Formula, Method, Remark, Ideal work of separation [J m-2]
bilayer RuTiSe4, ML-r2SCAN+rVV10, this method failed a lab check, 0.356
bilayer VRbP2Se6, ML-r2SCAN+rVV10, this method failed a lab check, 0.242